Estimates, from a fitted model

Table. ML-estimated band gap [eV].
aluminum indium nitride Al0.86In0.14N 4.6
CoC2(ON)2 3.9
Al0.04Cr4In0.96NiS8 0.9
SrCaSO 4.4
terbium cerium tantalum oxide Tb0.85Ce0.15TaO4 4.4
tetragonal VH6NO4 (I-42d) 3.7
Ti0.075V0.94S2 (P-3m1) 0.51
calcium zinc oxide Ca12Zn17O29 4.1
Ni3Mn0.06B0.94CNCl2 1.9
CoOH 2.2
thallium cesium lanthanum telluride Tl0.95Cs0.05LaTe2 1.3
DyEr(FeS3)2 0.76
S0.3Te0.7 1.0
CrH8C4Br4 2.3
SbCd3(TeCl3)2 2.8
sodium potassium ytterbium selenide Na0.33K0.67YbSe2 1.9
Sn0.53Ge0.47Se 1.0
orthorhombic Cs2NaBr2I (Pnma) 5.6
HoFe0.1P0.9O3 2.9
ErAsO4 5.8
indium gallium silver sulfide In11GaAg4S20 1.9
orthorhombic Sr6TaC2N7 (P21212) 2.5
RbZrO4N 3.4
Zn12Ge17(B4O29)2 4.9